Estimates for ideal, clean interfaces

estimated r2SCAN+rVV10 gives a HoTe(100) [Fm-3m]/MnSb(10-10) [P63/mmc] stack a work of separation per unit area of 1 J/m2.
estimated r2SCAN+rVV10 gives a PdCu3(110) [Pm-3m]/Au(110) [Fm-3m] stack a work of separation per unit area of 2.9 J/m2.